# Values estimated by a neural network for real and hypothetical materials (not simulated directly)

Compound & Symmetry & System & Theory & Migration barrier [eV] \\
\hline
GePt & Fm-3m, no. 225 & platinum vacancy migration, path: the easiest & ML-r2SCAN on a learned potential's paths & 1.28 \\
MgO & Fm-3m, no. 225 & oxygen vacancy migration, ion charge: -2, path: the easiest & ML-r2SCAN on a learned potential's paths & 2.41 \\